The following values are all machine-learning estimates of the named functional's results, rather than calculations or measurements. Some random noise has been added.

ML-estimated HSE06 | Pd at a site normally held by Hf with Mg substituting for Hf as its nearest neighbour in polar orthorhombic HfO2 | neutral-pair binding energy (positive when the pair is more stable than its separate neutral parts) | about 0.6 eV
Here the work of separation after relaxation for a layer of Tl(0001) on a substrate of rhombohedral MoB2-type MoB2(01-12) with 4.6 atoms/nm² of F sandwiched between them (remark: not checked against measurements) is given by ML-estimated r2SCAN as about 0.68 J/m².
Density functional theory with ML-estimated HSE06 puts the total complex binding energy (summed formation energies of the neutral constituents minus that of the neutral cluster) for the In2Sb2V cluster in Si (Fd-3m) at 6.3 eV.
Going by ML-estimated HSE06, the binding energy (energy released when two neutral defects form a neutral pair) for the first-neighbour pair formed by interstitial Zr and the Mn-on-C substitution in C should be 7.9 eV.
Here the interfacial work of separation (both surfaces relaxed, impurity retained by the one that binds it more strongly) for CuAu(101)/B-ended aluminium diboride-type NbB2(0001) with C at a dose of 1.2e15 cm^-2 between film and substrate (remark: not checked against measurements) is given by ML-estimated r2SCAN as 0.4 J/m2.
The ML-estimated r2SCAN data give the minimum segregation energy (interface minus semiconductor interior, at the most favourable site) for the Ni_i defect sitting between the CuSe2 film and the Ge(111) surface (remark: an idealized interface) as -0.92 eV.
In ML-estimated HSE06, the complex binding energy (sum of the two neutral formation energies minus that of the neutral pair) associated with an interstitial vanadium atom next to Ni occupying one Ga site in zinc-blende GaP is 2.2 eV.
Density functional theory with ML-estimated r2SCAN puts the work of adhesion (energy per area to part the interface into relaxed surfaces, leaving the impurity where the energy is lower) for the TiAl(101)-on-fluorite-type CaF2(111) interface carrying Ti at 4.9 atoms per nm² (remark: not checked against measurements) at 0.91 J/m².
According to ML-estimated r2SCAN, the best-site segregation energy (interface minus semiconductor interior) for C at a site normally held by Ge at the buried interface of Zr3Si2-covered Ge(110) (remark: an idealized interface) equals -1.2 eV.
The ML-estimated HSE06 value of the total binding energy (neutral cluster relative to all its separate neutral parts, positive if bound) for the Ge2Sb2V cluster in silicon is 4.1 eV.
ML-estimated HSE06 pairwise binding energy for a pair of adjacent defects in litharge-type SnO comprising the W-on-Sn substitution and interstitial Cl (remark: all defects neutral): about 1.8 eV.
Result for an empty S lattice site and Ga at a site normally held by Mo in adjacent positions in the monolayer MoS2 lattice (remark: all defects neutral), ML-estimated HSE06 level, defect-pair binding energy: 2.43 eV.
In the ML-estimated r2SCAN description of substitutional Se in the interfacial region of Sn/SiGe(110) (remark: an idealized interface), the minimum segregation energy (interface minus semiconductor interior, at the most favourable site) is -2.1 eV.
